Estimated by a model fitted to DFT

{"compound": "bixbyite In2O3", "system": "Sc on In's site next to Zn on In's site", "method": "estimated HSE06", "complex binding energy, Sc_In(0) + Zn_In(-1) → Sc_In–Zn_In(-1) [eV]": 0.06}
{"compound": "monoclinic HfO2", "system": "Na interstitial beside a Si atom occupying a Hf site", "method": "ML-HSE06", "binding energy of the +1 complex [eV]": 0.88}
{"compound": "4H-SiC", "space_group": "P63mc", "system": "In_C-Se_C pair", "method": "ML-estimated HSE06", "binding energy associated with In_C(-1) + Se_C(0) → In_C–Se_C(-1) [eV]": 0.2}
{"compound": "corundum (Al2O3)", "system": "complex of Al-site Ge and the vanadium interstitial", "method": "surrogate HSE06", "binding energy (positive if they attract) (Ge_Al(-2) + vanadium_i(-1) → Ge_Al–vanadium_i(-3)) [eV]": 1.75}